# Surrogate-model predictions for possibly hypothetical materials

When Nb5Mo3 (space group Im-3m, #229) is calculated with ML-r2SCAN, the intraband plasma frequency is 7.70 eV. When FePd3Zn2 (space group Cmmm, #65) is calculated with ML-r2SCAN, the intraband plasma frequency is 4.64 eV. When Al5Ag2 (space group R-3m, #166) is calculated with ML-r2SCAN, the intraband plasma frequency is 7.83 eV. We ran ML-r2SCAN on Y2Pt4CuH3 (space group P-4m2, #115) and found that its intraband plasma frequency is 4.40 eV. When Sc8Ir7Pd7Pt5Rh7 (space group F-43m, #216) is calculated with ML-r2SCAN, the intraband plasma frequency is 2.94 eV. When HfTiMoNi (space group P4mm, #99) is calculated with ML-r2SCAN, the intraband plasma frequency is 4.37 eV. We ran ML-r2SCAN on AgZn6Ga2 (space group Immm, #71) and found that its intraband plasma frequency is 6.94 eV. We ran ML-r2SCAN on Pd2AuSn4 (space group R-3m, #166) and found that its intraband plasma frequency is 6.29 eV. We ran ML-r2SCAN on Mn3Co2Ge5 (space group P-3m1) and found that its intraband plasma frequency is 3.65 eV. We ran ML-r2SCAN on La3Ru8P8 (space group P4/mmm, #123) and found that its intraband plasma frequency is 3.22 eV. When Ru3RhSi4 (space group Im-3m, #229) is calculated with ML-r2SCAN, the intraband plasma frequency is 5.41 eV. We ran ML-r2SCAN on BaTa2Al6Cr2Cd4 (space group Cm, #8) and found that its intraband plasma frequency is 2.38 eV. We ran ML-r2SCAN on Ta7V4Ga2SiN (space group Pbam, #55) and found that its intraband plasma frequency is 2.18 eV. When Y6HfV3Ga9Ni2 (space group R3m, #160) is calculated with ML-r²SCAN, from the Fermi surface, the direction-averaged plasma frequency is 1.48 eV. When Nb2Cu3Ga (space group P6_3/mmc, #194) is calculated with ML-r2SCAN, the intraband plasma frequency is 3.53 eV. We ran ML-r2SCAN on Ge4Ir4O5 (space group P-1, #2) and found that its intraband plasma frequency is 2.49 eV.